Rough figures, taken from calculations and perturbed at random

[approximate HSE06] zinc-blende GaAs, C on As's site next to Mg on Ga's site: binding energy (attraction positive) for C_As(-1) + Mg_Ga(-1) → C_As–Mg_Ga(-2) = -0.31 eV
[approximate r2SCAN] Al2O3 (R-3c), vacancy-assisted F on O sites (with V_O) carrying total charge +1, corundum (remark: At the highest saddle the closed shell isn't the lowest electronic state): energy barrier for diffusion (excluding formation) (in all three dimensions) = 4.8 eV
[approximate HSE06] wurtzite ZnO, complex of an Ag_Zn substitution and Mg in place of one Zn atom: +1/0 level, VBM-referenced = 0.39 eV
[approximate HSE06] monoclinic ZrO2 (P21/c), V_O defect with Ta at a site normally held by Zr as its nearest neighbour: transition level above valence band (0/-1) = 5.09 eV